Surrogate-model predictions

Pbcn FeAl3Si2(100) on P-62m Pd2Ge(11-21) / ML-r2SCAN+rVV10 / work of separation: 2.49 J/m2